triclinic Cs7Na7Ga2Hg7Te17 [P-1] by ML-r2SCAN+rVV10 → E_f -0.82 eV per atom
monoclinic Y11ZrTa3WO28 [P2] by ML-DFT-r2SCAN → E_f -3.62 eV per atom
monoclinic La4Bi2PTe [P2/m] by ML-r2SCAN+rVV10 → E_f -1.58 eV per atom
monoclinic KLiTa4Cu9Te9 [C2/m] by ML-DFT-r2SCAN → E_f -0.36 eV per atom
PbSnI4 [P2/m] by ML-DFT-r2SCAN → E_f -0.63 eV per atom
V3CrMoW3 [Fddd] by ML-DFT-r2SCAN → E_f -0.03 eV per atom
monoclinic LiCa12Y4Mg12Ag3S32 [C2/c] by ML-DFT-r2SCAN → E_f -1.95 eV per atom
Y3Bi [P63/mmc] by ML-DFT-PBEsol → E_f -0.44 eV per atom
VAlN2 [Amm2] by ML-DFT-r2SCAN → E_f -1.26 eV per atom
tetragonal ScHfTaO6 [P42nm] by ML-DFT-HSE06 → E_f -3.43 eV per atom
orthorhombic Ba3SrSi3 [Pmc21] by ML-DFT-r2SCAN → E_f -0.47 eV per atom
hexagonal NaCe3GeS7 [P63] by ML-DFT-r2SCAN → E_f -1.89 eV per atom
Zn2MnTeO6 [P-31c] by ML-HSE06+D3 → E_f -1.48 eV per atom
rhombohedral CePt2As2 [R3m] by ML-DFT-r2SCAN → E_f -0.97 eV per atom
monoclinic Sr3AsP [C2/c] by ML-HSEsol → E_f -1.17 eV per atom
rhombohedral MgZrN2 [R-3m] by ML-r2SCAN+rVV10 → E_f -1.66 eV per atom